Estimated by a model fitted to DFT

Within estimated r2SCAN+rVV10, hexagonal SrP(10-10) with a cubic Ir(100) overlayer (remark: this method failed a lab check: work of separation) is found to have a work per unit area to separate the interface into two free surfaces of 3.31 J/m2. Within estimated r2SCAN+rVV10, hexagonal Zr5Al3C(10-11) with a cubic RuAl(110) overlayer is found to have a work per unit area to separate the interface into two free surfaces of 3.76 J/m2.